Estimated by a model fitted to DFT

orthorhombic LaRh(001)/tetragonal Pd4S(100) stack; ML-r²SCAN+rVV10; work of separation: 3.22 J/m²
WC-type ZrTe(10-11)/cubic ThN(111) stack; ML-r²SCAN+rVV10; work of separation: 2.24 J/m²
C15 YPt2(110)/antiperovskite Na3OCl(110) stack; ML-r²SCAN+rVV10 (remark: this method failed a lab check: work of separation); work of separation: 1.16 J/m²
Rh(111) on KCl(001) (rock salt structure); ML-r²SCAN+rVV10 (remark: this method failed a lab check: a work of adhesion's change between two substrates); work of separation: 0.54 J/m²
tetragonal SrNb4O6(001)/tetragonal HfO2(001) stack; ML-r²SCAN+rVV10 (remark: this method failed a lab check: work of separation); work of separation: 1.45 J/m²
orthorhombic PtGe(101)/cubic CdTe(110) stack; ML-r²SCAN+rVV10 (remark: this method failed a lab check: work of separation); work of separation: 1.08 J/m²
tetragonal Hf2Si(001)/δ-NbN(100) stack; ML-r²SCAN+rVV10; work of separation: 3.17 J/m²
cubic SrF2(110)/perovskite CaSnO3(100) stack; ML-r²SCAN+rVV10; work of separation: 1.03 J/m²
P6/mmm YCu5(10-10) on Cmmm Nb5B6(010); ML-r²SCAN+rVV10; work of separation: 3.84 J/m²
I4/mmm VNi3(112) on Fd-3m Si(111); ML-r²SCAN+rVV10 (remark: this method failed a lab check: work of separation); work of separation: 3.83 J/m²
Pm-3m SrMg(110) on Fm-3m Ba2MgWO6(110); ML-r²SCAN+rVV10 (remark: this method failed a lab check: work of separation); work of separation: 1.82 J/m²
orthorhombic PtSi(100)/orthorhombic BeSiN2(100) stack; ML-r²SCAN+rVV10 (remark: this method failed a lab check: work of separation); work of separation: 2.56 J/m²
Cmcm ScGe(001) on P-3m1 Ti2O(0001); ML-r²SCAN+rVV10; work of separation: 3.25 J/m²
α-MoGe2(001)/tetragonal TiGa3(112) stack; ML-r²SCAN+rVV10; work of separation: 2.93 J/m²
orthorhombic Ag3Sn(001)/orthorhombic Mo2C(101) stack; ML-r²SCAN+rVV10; work of separation: 2.62 J/m²
rhombohedral Y2C(10-14)/tetragonal PtS(101) stack; ML-r²SCAN+rVV10 (remark: this method failed a lab check: work of separation); work of separation: 3.17 J/m²
cubic ScF3(100)/tetragonal PrOI(001) stack; ML-r²SCAN+rVV10; work of separation: 0.35 J/m²
hexagonal LaCu2(0001)/hexagonal Ti3Se4(11-20) stack; ML-r²SCAN+rVV10; work of separation: 1.4 J/m²
cubic LuMg(100)/cubic TiN(100) stack; ML-r²SCAN+rVV10; work of separation: 2.05 J/m²
hexagonal Zr5Si3(10-11)/tetragonal NbP(101) stack; ML-r²SCAN+rVV10; work of separation: 3.6 J/m²
MAX-phase Zr2InN(0001)/palmierite-type Ba3P2O8(0001) stack; ML-r²SCAN+rVV10 (remark: this method failed a lab check: work of separation); work of separation: 0.45 J/m²
tetragonal CoSn2(110)/B2 PrMg(100) stack; ML-r²SCAN+rVV10; work of separation: 2.78 J/m²
P63/mmc Re(10-10) on Pm-3m TiRu(110); ML-r²SCAN+rVV10; work of separation: 4.97 J/m²
monoclinic Ni5Ge3(100)/trigonal BiPO4(10-10) stack; ML-r²SCAN+rVV10 (remark: this method failed a lab check: work of separation); work of separation: 1.31 J/m²